compound & space group & theory & predicted band gap [eV] \\
\hline
cubic S16 Sn1 Zn15 & I$\bar{4}$3m, no. 217 & ML-hybrid DFT (HSE06) & 1.78 \\
monoclinic F2 H4 O6 Sn1 Zn3 & P2/m, no. 10 & ML-hybrid DFT (HSE06) & 3.87 \\
monoclinic Ca2 In1 La1 Te4 & P2/m, no. 10 & ML-hybrid DFT (HSE06) & 0.28 \\
orthorhombic Ag6 Co1 F8 & Pmc2$_{1}$, no. 26 & ML-hybrid DFT (HSE06) & 1.48 \\